Surrogate-model predictions

| formula | case | method | remark | transition level above valence band (+4/+3) [eV] |
|---|---|---|---|---|
| ferroelectric orthorhombic HfO2 | Br_O-N_i complex | ML-predicted HSE06 | shallow levels aren't counted | 1.26 |